formula & space group & functional & imaginary part of the interband dielectric function at 0.75 eV \\
\hline
orthorhombic CaZrRe₃B₇ & Pcca & ML-r2SCAN & 32.9 \\
monoclinic Sr₃Zn₃Al & C2/m & ML-r2SCAN & 45.6 \\
tetragonal Mg₂Ni₃PtSn₄ & P4̄m2 & ML-r2SCAN & 45.1 \\
tetragonal Ta₂Mg₉In & P4/mmm & ML-r2SCAN & 39.8 \\
orthorhombic LaIrB₃ & Cmcm & ML-r2SCAN & 22.0 \\
tetragonal WAuPt₆ & P4/mmm & ML-r2SCAN & 67 \\
trigonal NbSeN & P3̄m1 & ML-r²SCAN+rVV10 & 8.8 \\
hexagonal BaSrPt₄Sn₂ & P6̄m2 & ML-r2SCAN & 13.6 \\